Estimates, from a fitted model

Columns: ML-estimated Debye temperature Θ_D [kelvins]; ML-estimated bulk modulus B [GPa]
Au8Cu5: 212 166
VNbHf: 208 129
SnW: 302 153
TiDySb: 248 80
Sr3SbAl: 211 30.1
Fe2CrSe4: 238 48.7
TbMn2Bi2Se2O4: 235 68
Eu11Cd9Pd4: 162 38.6